Estimates for ideal, clean interfaces

- CaO(100) (Fm-3m)/MgWO<sub>4</sub>(110) (P2/c): surrogate r2SCAN+rVV10 work of separation 0.78 J/m²
- P63/mmc Cd(10-10) on P63mc AlN(0001)A: surrogate r2SCAN+rVV10 (remark: this method failed a lab check: work of separation) work of separation 2.03 J/m²
- Ta<sub>2</sub>B(001) (I4/mcm)/Rh(100) (Fm-3m): surrogate r2SCAN+rVV10 work of separation 5.94 J/m²
- Fm-3m NdS(100) on Fm-3m Co2FeSi(100): surrogate r2SCAN+rVV10 work of separation 2.15 J/m²
- AgCd<sub>2</sub>GaS<sub>4</sub>(100) (Pmn2<sub>1</sub>)/NaF(100) (Fm-3m): surrogate r2SCAN+rVV10 work of separation 0.29 J/m²
- Yb(111) (Fm-3m)/ZnV<sub>2</sub>O<sub>6</sub>(201) (C2/m): surrogate r2SCAN+rVV10 (remark: this method failed a lab check: work of separation) work of separation 3.42 J/m²
- TiRe(100) (Pm-3m)/Ni<sub>3</sub>Sn<sub>4</sub>(001) (C2/m): surrogate r2SCAN+rVV10 work of separation 3.51 J/m²
- Fm-3m Rh(111) on Pnma BaCu2S2(001): surrogate r2SCAN+rVV10 (remark: this method failed a lab check: work of separation) work of separation 2.67 J/m²
- V<sub>3</sub>S(110) (I-42m)/V<sub>3</sub>Si(100) (Pm-3n): surrogate r2SCAN+rVV10 work of separation 3.9 J/m²
- PbS(110) (Fm-3m)/RbErO<sub>2</sub>(10-14) (R-3m): surrogate r2SCAN+rVV10 work of separation 0.63 J/m²
- V<sub>3</sub>Sb(111) (Pm-3n)/TlInS<sub>2</sub>(0001) (P6<sub>3</sub>/mmc): surrogate r2SCAN+rVV10 (remark: this method failed a lab check: work of separation) work of separation 1.38 J/m²
- RuO<sub>2</sub>(110) (P4<sub>2</sub>/mnm)/MgPd(110) (Pm-3m): surrogate r2SCAN+rVV10 work of separation 2.48 J/m²